ML-RPBE gives a (0001) slab of Ni$_{2}$MoSi (space group #194) a DFT-RPBE adsorption energy E$_{ads}$ of H of -0.5 eV. ML-HSE06 + spin-orbit coupling gives the Al$_{0.625}$Ga$_{0.375}$As$_{0.5}$Sb$_{0.5}$–In$_{0.5}$Ga$_{0.5}$As heterointerface, pseudomorphic on InP(001) (remark: this method failed a lab check) a ΔE$_{c}$ (second layer relative to the first layer) of -1.0 eV. ML-HSE06 + spin-orbit coupling predicts that the Si$_{0.5625}$Ge$_{0.4375}$–Si$_{0.6875}$Ge$_{0.3125}$ heterointerface, pseudomorphic on Si$_{0.8125}$Ge$_{0.1875}$(001) (remark: this method failed a lab check) has a ΔE$_{c}$ (second layer relative to the first layer) of -0.1 eV. ML-r2SCAN+rVV10 predicts that amorphous Bi70Ge30 oxide (remark: a learned potential made the glass) has a Young's modulus of 49 GPa.